crystalline Hf₃NbN₄ in contact with amorphous HfO₂, with 2 O/nm² at the interface | ML-DFT-r2SCAN (remark: a learned potential made the glass) | work of separation with slabs frozen at the interface geometry: 4.48 J m-2
crystalline HfW in contact with amorphous Al₂O₃ | ML-DFT-r2SCAN (remark: a learned potential made the glass) | work of separation with slabs frozen at the interface geometry: 3.88 J m-2
Nb₃Ta in contact with amorphous HfO₂, with 2 O/nm² at the interface | ML-DFT-r2SCAN (remark: a learned potential made the glass) | work of separation with slabs frozen at the interface geometry: 3.27 J m-2
Ca₃Si in contact with amorphous Al₂O₃ | ML-DFT-r2SCAN (remark: a learned potential made the glass) | work of separation with slabs frozen at the interface geometry: 2.75 J m-2